| crystal | theory | unrelaxed work of separation [J/m²] |
|---|---|---|
| 1L-HfSe2 contacted by Pt (110) | ML-r2SCAN+rVV10 | 1.48 |
| 1L-ZrNCl contacted by HfSiS | ML-r2SCAN+rVV10 | 0.24 |
| monolayer SnSe2 on 1T-TaSe2 | ML-r2SCAN+rVV10 | 0.25 |
| 1L-Bi2Se3 contacted by TaSe2 | ML-r2SCAN+rVV10 | 0.26 |
| 1L-PtTe2 contacted by Os (10-10) | ML-r2SCAN+rVV10 | 2.29 |
| monolayer WSSe (S side down) on In(001) | ML-r2SCAN+rVV10 | 0.39 |
| 1L-PtSe2 contacted by IrO2 (110) | ML-r2SCAN+rVV10 | 0.77 |
| monolayer α-In2Se3 (tetrahedral In down) on TiC(100) | ML-r2SCAN+rVV10 | 0.34 |